ML-r2SCAN gives CaMg23Zn8S32 (space group P-42m) an electronic permittivity by r2SCAN of 4.10.
ML-r2SCAN gives Ge/Mo site exchange in Nb9Sn3GeMo3 (space group Pm-3m) (charge: 0) an energy to exchange two nearby atoms of 0.73 eV.